Rh(001)/PtSi(111) (MnP type) by ML-r2SCAN+rVV10 (remark: this method failed a lab check) -> interfacial work of separation 4.27 J/m²
amorphous As35Ge29Si6Te30 by ML-HSE06 (remark: a learned potential made the glass) -> predicted electronic band gap ignoring tail states 1.41 eV
rhombohedral BaSiF$_{6}$(10-10) covered by cubic PbSe(110) by ML-r2SCAN+rVV10 (remark: this method failed a lab check) -> interfacial work of separation 0.32 J/m²
BaEuF$_{4}$ (R-3c) by ML-r²SCAN -> predicted electronic band gap 0.44 eV
(30-1) ZnSi$_{2}$PN$_{5}$ surface (P2$_{1}$) by ML-r²SCAN -> surface energy γ 1.66 J/m²
Al4Cr18Ga3Fe4Ge4 (P1) by ML-r²SCAN -> K$_{0}$ 103 GPa
cubic SnTe(100) covered by orthorhombic Cu$_{3}$PSe$_{4}$(010), lattice match 3 by ML-r2SCAN+rVV10 (remark: this method failed a lab check) -> interfacial work of separation 0.41 J/m²
TbCrMo5S8 (P1) by ML-r²SCAN -> static relative permittivity 21.4
CuZn$_{2}$AlS$_{4}$ (I-42m), point defect $\mathrm{P_{Zn}}$ by ML-HSE06 (remark: further charges may be stable) -> acceptor level (0/-1) above E$_{v}$ 2.07 eV
SrGe$_{2}$As$_{2}$ (R-3m), Ge–Sr exchange defect, charge: 0 by ML-r2SCAN+rVV10 -> swap energy ΔE$_{swap}$ for two nearby atoms 1.94 eV
CrSi/O-terminated diamond(110) by ML-r²SCAN -> energy per unit interface area -2.09 J/m²
In$_{2}$NbO$_{3}$ (P2$_{1}$) by ML-r²SCAN -> predicted electronic band gap 0.00 eV
RbNa$_{2}$In$_{3}$F$_{12}$ (R-3m) by ML-r²SCAN -> hole mass 16.8 m_e
Ta$_{3}$Ru$_{8}$P$_{3}$Sn$_{2}$ (I4/mmm) by ML-r2SCAN+rVV10 -> predicted electronic band gap 0.00 eV
BaLaInS$_{4}$ (P2$_{1}$/m) by ML-r²SCAN (remark: without LO-TO splitting) -> highest Γ-point phonon frequency 356 1/cm
In2GaAs3 (P3m1) by ML-r2SCAN+rVV10 -> hole mass 0.44 m_e
As$_{2}$HfSb (P6$_{3}$/mmc) by ML-PBEsol + SOC -> resistivity ρ at 300 K 36.4 micro-ohm cm
LiHg3InTeO4 (P-1) by ML-r2SCAN+rVV10 -> K$_{0}$ 46.6 GPa
AlZr$_{3}$N$_{5}$ (P-1) by ML-r2SCAN+rVV10 -> predicted electronic band gap 1.25 eV
GaAs (F-43m), C on As's site, in the growth that favours it most by ML-r2SCAN with HSE06 band edges (remark: further charges may be stable) -> formation energy ΔE$_{f}$ with the Fermi level at the center of the bandgap 1.46 eV
Cu$_{5}$FeSc$_{5}$CrO$_{13}$ (P3m1) by ML-HSE06 -> predicted electronic band gap 2.43 eV
Ca$_{5}$Ge$_{3}$/AlN(10-10) by ML-r2SCAN with HSE06 band edges (remark: this method failed a lab check) -> electron Schottky barrier 2.53 eV
amorphous Al48Si36Ta16 oxide by ML-HSE06 (remark: a learned potential made the glass) -> predicted band gap including tail states 5.10 eV
Fr$_{2}$PbO$_{3}$ (Cmc2$_{1}$), T = 300 K by ML-r²SCAN -> phonon thermal conductivity of the isotopically pure crystal 0.83 W/mK